# ML estimates for known or invented materials (not calculations)

Within ML-r2SCAN meta-GGA, rhombohedral Ni3Ge4 (R-3m) is found to have a P-wave velocity VP of 5.2 km s⁻¹. Within ML-r2SCAN+U, Mn4Cd3Cu5BiO18 (P4mm) is found to have an interband imaginary permittivity ε″ at 5 eV of 5.2. tetragonal CoAs12PtAu4 (P4mm) was studied in ML-r2SCAN meta-GGA, where its interband imaginary permittivity ε″ at 0.5 eV equals 37. cubic Ir12Si3As (Im-3m) was studied in ML-r2SCAN meta-GGA, where its cohesive energy per atom equals 6.6 eV per atom.